Output of a DFT surrogate:

Compound, Space group, Theory, Remark, Result
Ni9Ga4Zn3Al2O26 (2 0 -1), "Pc, No. 7", ML-r²SCAN, -, E_vac − EF 6.02 eV
melt-quenched amorphous Al0.4Sr0.34Si0.26O1.21N0.17, -, ML-r2SCAN with HSE06's shift, a learned potential made the glass; this method failed a lab check, estimated Tauc gap 4.99 eV
melt-quenched amorphous (TeO2)0.485(CaO)0.309(ZnO)0.175(La2O3)0.031, -, ML-r2SCAN+rVV10, a learned potential made the glass, dens. 4.96 g/cc
Hf2Pd/InP(110) Schottky junction, -, ML-r2SCAN with HSE06 band edges, this method failed a lab check, φBn 0.26 eV
TiZnO3 (0001), "P-6m2, No. 187", ML-r²SCAN, -, γ_surf 0.81 J/m2
melt-quenched amorphous Ge24Se19S57 (at.%), -, ML-HSE06, a learned potential made the glass, estimated E_gap (excl. tail states) 2.93 eV
LaTh (0 0 1), "Cmce, No. 64", ML-PBEsol, -, γ_surf 0.95 J/m2
Sr2OCN2, "C2/c, No. 15", ML-r²SCAN, -, me* 0.91 m_0